At the ML-r2SCAN+U level, RbCrTiO$_4$ (#6) shows a splitting between the top valence band and the next same-spin band of 0.101 eV.
According to ML-r2SCAN+U, Li$_2$MnZrO$_4$ (#119) has a splitting between the top valence band and the next same-spin band of 0.242 eV.